Estimates, from a fitted model

ML-estimated band gap E_g [eV]
BiCoSc2O6: 1.9
In20.4Bi5.6S38: 1.6
Cs3Sb0.76Bi1.24Br9: 2.4
Bi1.2Y0.8Te3: 0.27
R-3m LiSmTe2: 1.6
NaI0.85Br0.15: 5.6
Zn0.9Cd0.1Se: 2.5
Al0.95Ga0.05F3: 11.1